Values estimated by a neural network for real and hypothetical materials (not first-principles results).

1. LiCl(001) with a Ni(001) overlayer: ML-r²SCAN+rVV10 with HSE06 band edges electron barrier 3.6 eV
2. LaScO$_3$(100) with a Ni(001) overlayer: ML-r²SCAN+rVV10 with HSE06 band edges electron barrier 2.3 eV
3. LaGaO$_3$(010) with a Cr(110) overlayer: ML-r²SCAN+rVV10 with HSE06 band edges electron barrier 2.0 eV
4. HfSiO$_4$(101) with a Mo(110) overlayer: ML-r²SCAN+rVV10 with HSE06 band edges electron barrier 3.0 eV